Estimated by a model fitted to DFT

Compound	Method	Remark	Work of separation W_sep [J m⁻²]
SnF4(001) covered by AgCuS(010)	estimated r2SCAN+rVV10	-	0.4
CsAuCl3(001) covered by Bi2Ir2O7(100)	estimated r2SCAN+rVV10	this method failed a lab check: work of separation	0.4
BaSrTi2O6(100) [perovskite (110)] covered by SrTiO3(110)	estimated r2SCAN+rVV10	-	2.9
I4/mmm Pt2Si(100) on Cmcm Hf3AlN(021)	estimated r2SCAN+rVV10	-	4.1
P6222 TaGe2(10-10) on Amm2 BaTiO3(010)	estimated r2SCAN+rVV10	this method failed a lab check: work of separation	1.8
NdSe(100) covered by RuAl(110)	estimated r2SCAN+rVV10	-	2.4
BaO(100) covered by Ir(110)	estimated r2SCAN+rVV10	this method failed a lab check: work of separation	1.9
ScSe(100) covered by HfB2(10-11)	estimated r2SCAN+rVV10	-	1.6
Te(10-10) covered by hexagonal Co(10-11)	estimated r2SCAN+rVV10	this method failed a lab check: work of separation	2
Pd(111) deposited on SiC(10−10) (4H structure)	estimated r2SCAN+rVV10	this method failed its lab check	3.6
AgMg(110) deposited on Ta2C(01−12) (anti-CdI2 structure)	estimated r2SCAN+rVV10	this method has passed no lab check, and failed one on pairs that react	2.4
InS(010) covered by hexagonal Co(0001)	estimated r2SCAN+rVV10	this method failed a lab check: work of separation	2.5
PrB6(111) covered by NiSb(0001)	estimated r2SCAN+rVV10	-	2.4
YScO3(100) covered by LaRhO3(100)	estimated r2SCAN+rVV10	-	3.4
hexagonal MoS2(0001) covered by Mg2PN3(100)	estimated r2SCAN+rVV10	-	0.5
Ir(111) covered by LuMg(110)	estimated r2SCAN+rVV10	-	4.6
Cu2ZnSnS4(100) covered by Pt(100)	estimated r2SCAN+rVV10	this method failed a lab check: work of separation	2.5
Pmmn Cu3Sn(001) on Fm-3m ThSe(100)	estimated r2SCAN+rVV10	-	1.6
PbCl2(100) covered by Cs2HgO2(001)	estimated r2SCAN+rVV10	-	0.2
Ag(111) on WSi-ended W5Si3(110) (W5Si3 structure)	estimated r2SCAN+rVV10	this method has passed no lab check, and failed one on pairs that react	2.8
Rh(001) deposited on RuSi(110) (caesium chloride structure)	estimated r2SCAN+rVV10	this method has passed no lab check, and failed one on pairs that react	4.5
P-4m2 Ga2AsP(112) [zincblende (110)] on F-43m SiGe(110)	estimated r2SCAN+rVV10	-	2.5
Ba3SiO5(112) covered by TbMg(110)	estimated r2SCAN+rVV10	this method failed a lab check: work of separation	0.8
CsH(100) covered by ScCl3(0001)	estimated r2SCAN+rVV10	-	0.2